Estimates from a network trained on simulations for materials that may not exist (not simulated directly):

[ML-r2SCAN with HSE06 band edges] Pt7Cu on InGaP2(110) (remark: this method failed a lab check): Φ_Bn = 0.9 eV
[ML-r2SCAN with HSE06 band edges] calcium zinc oxide (Ca2ZnO3) (space group Cmc2_1), Sn_O center (remark: further charges may be stable): (0/1-) thermodynamic transition level above the valence band edge = 3.1 eV
[ML-r²SCAN] silver copper aluminum selenide (AgCuAl2Se4) (space group I-4), v_Se^{0} center, under selenium-rich conditions: ΔE_f = 3.0 eV
[ML-r²SCAN] V-Pd-Pt compound VPd2Pt6 (space group Cm): modulus of rigidity (G) = 81 GPa
[ML-r²SCAN] La3SbO7 (space group Cmcm), neutral La vacancy, La-rich: ΔE_f = 12.9 eV
[ML-r2SCAN+rVV10 with HSE06 band edges] tetragonal NbTe4(100)/trirutile Bi2MgO6(101) (remark: this method failed a lab check): Φ_Bn = -0.8 eV
[ML-r2SCAN+U] magnesium vanadium oxide (Mg5V3O8) (space group R-3m), (10-14) surface, from the bulk band edges: IP = 2.3 eV
[an ML model of a dielectric-dependent hybrid+SOC] β-In0.5Ga1.5O3–β-Al0.25In0.25Ga1.5O3 heterointerface (substrate: β-Ga2O3(010)) (remark: this method failed a lab check): barrier height for electrons going from β-In0.5Ga1.5O3 to β-Al0.25In0.25Ga1.5O3 = 0.5 eV